Neural-network predictions for real and hypothetical materials (not calculations):

When GeTe (#186) (for T = 300 K) is calculated with ML-r2SCAN meta-GGA, the isotopically pure lattice thermal conductivity is 4.6 W/(m K).